These calculated values have been blurred a little, so none is exact

ZnSe, In_Zn-V_Se associate by approximate HSE06 hybrid DFT -> complex binding energy (EF at the VBM, positive = bound) -1.25 eV
AlN, Ca_Al-Mg_Al associate by approximate HSE06 hybrid DFT -> complex binding energy (neutral pair from neutral constituents, positive = bound) 0.48 eV
HfZrO4 (space group No. 7), C_O-Ti_Hf associate, atomically ordered alloy by approximate HSE06 hybrid DFT (remark: the host may rearrange around C_O–Ti_Hf(+4); the host may rearrange around C_O(+4)) -> complex binding energy ((C_O–Ti_Hf)⁴⁺ from C_O⁴⁺ + Ti_Hf⁰, positive = bound) 1.61 eV
beta-Ga2O3 (space group No. 12), Al_Ga-Be_Ga associate by approximate HSE06 hybrid DFT -> complex binding energy (neutral pair from neutral constituents, positive = bound) 0.02 eV
GaN, C_Ga-V_N associate by approximate HSE06 hybrid DFT (remark: C_Ga–v_N can rearrange into a lower defect) -> complex binding energy ((C_Ga–V_N)⁰ from C_Ga⁺ + V_N⁻, positive = bound) 1.86 eV
bromellite (BeO), B_Be-Li_Be associate by approximate HSE06 hybrid DFT -> complex binding energy (EF at the VBM, positive = bound) 0.24 eV
HfSiO4 (space group No. 141), F_O-Y_Hf associate by approximate HSE06 hybrid DFT (remark: the host may rearrange around F_O–Y_Hf(-2); the host may rearrange around F_O(-1)) -> complex binding energy (EF at the CBM, positive = bound) 0.31 eV
o-HfO2 (space group No. 29), Zr_Hf-O_i associate by approximate HSE06 hybrid DFT -> complex binding energy (neutral pair from neutral constituents, positive = bound) 0.29 eV
4H-SiC, B_C-Be_Si associate by approximate HSE06 hybrid DFT (remark: B_C–Be_Si can rearrange into a lower defect) -> complex binding energy ((B_C–Be_Si)²⁻ from B_C⁻ + Be_Si⁻, positive = bound) 0.09 eV
InGaZnO4 (space group No. 10), Al_Ga-V_Zn associate, atomically ordered alloy by approximate HSE06 hybrid DFT (remark: the host may rearrange around Al_Ga–v_Zn(+1); a lower state of Al_Ga–v_Zn(+1) may be missing; Al_Ga–v_Zn can rearrange into a lower defect; the host may rearrange around v_Zn(+1); a lower state of v_Zn(+1) may be missing) -> complex binding energy ((Al_Ga–V_Zn)⁺ from Al_Ga⁰ + V_Zn⁺, positive = bound) 0.02 eV
α-quartz SiO2 (space group P3221), Zr on Si's site next to interstitial Cu by approximate HSE06 hybrid DFT -> complex binding energy (neutral pair from neutral constituents, positive = bound) 0.49 eV
baddeleyite (ZrO2), Si_Zr-Ti_Zr associate by approximate HSE06 hybrid DFT (remark: the host may rearrange around Si_Zr–Ti_Zr(+2)) -> complex binding energy ((Si_Zr–Ti_Zr)²⁺ from Si_Zr⁺ + Ti_Zr⁺, positive = bound) 0.66 eV
alpha-Al2O3 (space group R-3c), C on O's site next to Hf on Al's site by approximate HSE06 hybrid DFT (remark: C_O–Hf_Al(+7) may not be converged; the host may rearrange around C_O–Hf_Al(+7); C_O(+6) may not be converged) -> complex binding energy ((C_O–Hf_Al)⁷⁺ from C_O⁶⁺ + Hf_Al⁺, positive = bound) -1.89 eV
h-BN (space group No. 194), Al_B-N_B associate by approximate HSE06 hybrid DFT -> complex binding energy ((Al_B–N_B)⁺ from Al_B⁰ + N_B⁺, positive = bound) 0.12 eV
Si, Te_Si-N_i associate by approximate HSE06 hybrid DFT -> complex binding energy (neutral pair from neutral constituents, positive = bound) 1.29 eV
beta-Si3N4 (space group P63/m), C on Si's site next to Ti on Si's site by approximate HSE06 hybrid DFT (remark: some electrons of C_Si–Ti_Si(-4) may be the host's own; C_Si–Ti_Si(-4) may not be converged) -> complex binding energy ((C_Si–Ti_Si)⁴⁻ from C_Si²⁻ + Ti_Si²⁻, positive = bound) -0.02 eV
c-In2O3, Ti_In-Zn_In associate by approximate HSE06 hybrid DFT -> complex binding energy (neutral pair from neutral constituents, positive = bound) 2.32 eV
tetragonal SrTiO3, F_O-La_Sr associate by approximate HSE06 hybrid DFT (remark: sensitive to the host's soft mode; the perfect host can distort, which the reference lacks) -> complex binding energy (neutral pair from neutral constituents, positive = bound) -0.21 eV
rutile GeO2 (space group No. 136), As_Ge-Si_Ge associate by approximate HSE06 hybrid DFT -> complex binding energy ((As_Ge–Si_Ge)⁻ from As_Ge⁻ + Si_Ge⁰, positive = bound) 0.08 eV
anatase (TiO2), Al_Ti-V_O associate by approximate HSE06 hybrid DFT -> complex binding energy (neutral pair from neutral constituents, positive = bound) 3.33 eV
rhombohedral LaAlO3, F_O-V_O associate by approximate HSE06 hybrid DFT -> complex binding energy (EF at midgap, positive = bound) -0.65 eV
GaAs, Ga_As-O_As associate by approximate HSE06 hybrid DFT -> complex binding energy ((Ga_As–O_As)⁻ from Ga_As²⁻ + O_As⁺, positive = bound) 0.84 eV
A-La2O3, Al_La-V_O associate by approximate HSE06 hybrid DFT (remark: a level of v_O(-1) may be missing) -> complex binding energy ((Al_La–V_O)²⁻ from Al_La⁻ + V_O⁻, positive = bound) 0.04 eV